Surrogate-model predictions

With ML-estimated r2SCAN+rVV10, we obtain for I41/amd WB(001) on P213 CoSi(100) a work of separation of 3.9 J/m².

With ML-estimated r2SCAN+rVV10, we obtain for a monoclinic Ir4Si5(001)/orthorhombic MgTe2O5(010) stack (remark: this method failed a lab check: work of separation) a work of separation of 2.1 J/m².

Calculations on Pm-3m TmAu(100) on P63/mmc Be(0001) with ML-estimated r2SCAN+rVV10 yield a work of separation of 2.9 J/m².

With ML-estimated r2SCAN+rVV10, we obtain for an orthorhombic Mo2C(010)/tetragonal NbPd3(101) stack a work of separation of 5.3 J/m².

With ML-estimated r2SCAN+rVV10, we obtain for R-3 Mo3Te4(10-11) on Pbcm TlF(100) (remark: this method failed a lab check: work of separation) a work of separation of 0.4 J/m².

Calculations on a cubic Al(100)/orthorhombic NiSi(001) stack with ML-estimated r2SCAN+rVV10 yield a work of separation of 2.5 J/m².

Calculations on a cubic YIr2(100)/rhombohedral La4Ti3O12(10-14) stack with ML-estimated r2SCAN+rVV10 (remark: this method failed a lab check: work of separation) yield a work of separation of 1.7 J/m².

With ML-estimated r2SCAN+rVV10, we obtain for Ir(111) on IrO2(110) (rutile structure) (remark: this method has passed no lab check, and failed one on pairs that react) a work of separation of 2.3 J/m².

Calculations on a cubic Mg3NF3(100)/cubic YPtSb(100) stack with ML-estimated r2SCAN+rVV10 yield a work of separation of 0.9 J/m².

With ML-estimated r2SCAN+rVV10, we obtain for a hexagonal Y5Si3(0001)/cubic YZn(111) stack a work of separation of 2.5 J/m².

Calculations on a rhombohedral RbHoO2(10-14)/tetragonal AgTcO4(112) stack with ML-estimated r2SCAN+rVV10 yield a work of separation of 0.9 J/m².

Calculations on an orthorhombic Ga(111)/cubic Na(100) stack with ML-estimated r2SCAN+rVV10 yield a work of separation of 1.2 J/m².

Calculations on an orthorhombic VB(111)/tetragonal Ba2Nb5O9(001) stack with ML-estimated r2SCAN+rVV10 yield a work of separation of 2.1 J/m².

Calculations on a cubic ZnSe2(100)/cubic YNiBi(110) stack with ML-estimated r2SCAN+rVV10 yield a work of separation of 2.1 J/m².

With ML-estimated r2SCAN+rVV10, we obtain for a hexagonal Os(10-10)/hexagonal Re(10-10) stack a work of separation of 7.6 J/m².

With ML-estimated r2SCAN+rVV10, we obtain for a cubic TiN(100)/tetragonal Sr2Nb5O9(001) stack a work of separation of 2.4 J/m².

Calculations on a cubic TbTe(100)/hexagonal Ru(10-10) stack with ML-estimated r2SCAN+rVV10 yield a work of separation of 2.8 J/m².

Calculations on a Rh(111) coating on wurtzite-structured BeO(10−10) with ML-estimated r2SCAN+rVV10 (remark: this method failed a lab check: a work of adhesion's change between two substrates) yield a work of separation of 1 J/m².

With ML-estimated r2SCAN+rVV10, we obtain for a cubic ScNiSb(100)/cubic NbRuSb(100) stack a work of separation of 3.7 J/m².

Calculations on Pnma ZrPtGe(100) on P63/mcm Hf5Ge3(10-10) with ML-estimated r2SCAN+rVV10 yield a work of separation of 3.6 J/m².

Calculations on a rhombohedral TlBiS2(0001)/tetragonal CuInSe2(110) stack with ML-estimated r2SCAN+rVV10 yield a work of separation of 0.2 J/m².

Calculations on Fm-3m Au(111) on Pm-3n Nb3Pt(100) with ML-estimated r2SCAN+rVV10 yield a work of separation of 3.7 J/m².

Calculations on a cubic PaN(100)/cubic Cu(100) stack with ML-estimated r2SCAN+rVV10 yield a work of separation of 2.3 J/m².

With ML-estimated r2SCAN+rVV10, we obtain for Fd-3m TiW(100) [bcc (100)] on Fd-3m Si(100) (remark: this method failed a lab check: work of separation) a work of separation of 3.8 J/m².